Within ML-DFT-r2SCAN, the RhTe2/BAs(001) interface is found to have a specific interfacial energy of 0.66 J/m^2.
Within ML-HSE06 with spin-orbit coupling where it matters, over all directions, YTaO4 (yttrium tantalate) (P-1) is found to have an average electron effective mass of 1.95 m₀.
Within ML-r2SCAN with HSE06 band edges, the PtIn2/InAlAs2(001) interface (remark: this method failed a lab check) is found to have an n-type barrier height of 0.67 eV.
Within ML-DFT-r2SCAN, MnTaS2 (P63/mmc) is found to have an enthalpy of formation of -1.00 eV atom⁻¹.
YAgGe2S6 (C2/c) was studied in ML-r2SCAN+rVV10, where its predicted VBM–CBM gap equals 1.71 eV.
Within ML-DFT-r2SCAN, CoCu3 (R-3m) is found to have a rigidity modulus of 68 GPa.
Sc4Au3Ge (R-3m) was studied in ML-DFT-r2SCAN, where its predicted VBM–CBM gap equals 0.00 eV.
Within ML-DFT-r2SCAN, a dilute S solute in Fe (Im-3m) is found to have an enthalpy of solution from the pure element of 0.64 eV.